Surrogate-model predictions

[surrogate HSE06] anatase TiO2 (space group I41/amd), Cl at an O site next to Mo substituting for Ti: complex binding energy, Cl_O(+1) + Mo_Ti(+2) → Cl_O–Mo_Ti(+3) = -0.32 eV
[ML-predicted HSE06] 4H-SiC, strontium atom occupying a silicon site paired with an extra, interstitial carbon atom (remark: shallow levels aren't counted): ε(+1/0) measured down from the conduction band edge = 2.15 eV
[estimated HSE06] monoclinic Ga2O3, 1NN complex of one Sr atom in place of a host Ga atom with Ca substituting for Ga: pair binding energy for a Fermi level at the conduction band's bottom = -0.37 eV
[estimated HSE06] 2H-AlN, Si substituting for Al paired with Lu substituting for Al at nearest-neighbour distance: equilibrium binding energy at the valence band's top = 0.06 eV
[ML-estimated HSE06] h-BN (space group P63/mmc), complex of C in place of one B atom and an extra, interstitial Li atom (remark: shallow levels aren't counted): thermodynamic +1/0 level above the valence band = 3.39 eV
[ML-estimated HSE06] B1 MgO, Li substituting for Mg adjacent to the N-on-O substitution: binding energy (Fermi level at mid-gap) = -0.63 eV
[estimated HSE06] silicon, Cl atom at an interstitial site beside a Sc atom occupying a Si site: E_B (neutral) = 1.97 eV
[ML-HSE06] germanium, nearest-neighbor pair of interstitial Cl and a N_Ge substitution: neutral binding energy = 2.17 eV